Compound & Space group & Theory & low-frequency dielectric constant \\
\hline
KTlBa$_{5}$Nb$_{8}$O$_{26}$ & C2/m, No. 12 & ML-DFT-r2SCAN & 77 \\
Pb$_{7}$PdTi$_{16}$O$_{40}$ & Amm2, No. 38 & ML-r2SCAN0 & 28 \\
ScHf(CN$_{2}$)$_{2}$N & C2/m, No. 12 & ML-DFT-r2SCAN & 16 \\
CdZnS$_{2}$ & Pna2$_{1}$, No. 33 & ML-DFT-r2SCAN & 9 \\
La$_{2}$O$_{2}$(SO$_{4}$) & C2/c, No. 15 & ML-DFT-HSE06 & 15 \\
CoSnNb$_{2}$O$_{8}$ & C2/c, No. 15 & ML-r2SCAN+U, with HSE06's ε∞ & 22 \\
Ca$_{3}$MoSe$_{6}$ & Cmc2$_{1}$, No. 36 & ML-DFT-r2SCAN & 13 \\
Nd$_{3}$Ga$_{5}$GeO$_{14}$ & P3, No. 143 & ML-DFT-r2SCAN & 24 \\
BaAgP$_{3}$O$_{9}$ & P2$_{1}$2$_{1}$2$_{1}$, No. 19 & ML-DFT-r2SCAN & 7 \\
LiI & P2$_{1}$, No. 4 & ML-r2SCAN and r2SCAN+rVV10 & 5.7 \\
Ba$_{4}$Ge$_{8}$Pb$_{3}$O$_{23}$ & P$\bar{1}$, No. 2 & ML-DFT-r2SCAN & 12 \\
Na$_{2}$CaO$_{2}$ & P$\bar{3}$m1, No. 164 & ML-DFT-r2SCAN & 11 \\